Machine-learning estimates, not calculations

3C-silicon carbide, pair made of aluminum substituting for silicon and fluorine at an interstitial site (Al(Si)–F(i)); surrogate HSE; Eb (energy released on pairing) for EF = Ev + Eg/2: 0.43 eV
gallium(III) nitride, pair made of iodine substituting for nitrogen and sodium substituting for gallium (IN–NaGa); estimated HSE; Eb (energy released on pairing) for (I(N)–Na(Ga))•• from I(N)•• + Na(Ga)×: 1.81 eV